amorphous Ge10Ga20As3Se29S38 by an ML model of a learned potential → ρ 3.6 g/cm3
monolayer ZrSe₂/Sb(01-12) interface by ML-r²SCAN+rVV10 → unrelaxed work of separation W_sep 0.4 J m⁻²